Estimated by a model fitted to DFT

When a Cu–F defect pair (Cu(Hf)–Fᵢ) in baddeleyite-type hafnia is calculated with estimated HSE06 hybrid DFT, the association energy for (Cu(Hf)-Fᵢ)⁻³ from Cu(Hf)⁻² + Fᵢ⁻¹ (> 0 is attractive) is 0.22 eV.
When a F–K defect pair (Fᵢ–Kᵢ) in 3C-silicon carbide (#216) is calculated with ML-HSE06 hybrid DFT, the association energy for (Fᵢ-Kᵢ)⁰ from Fᵢ⁻¹ + Kᵢ⁺¹ (> 0 is attractive) is 0.89 eV.
We ran ML-predicted HSE06 hybrid DFT on a Fe–Ti defect pair (FeGa–TiGa) in gallium(III) nitride and found that its association energy for (Fe(Ga)-Ti(Ga))⁺¹ from Fe(Ga)⁰ + Ti(Ga)⁺¹ (> 0 is attractive) is 0.07 eV.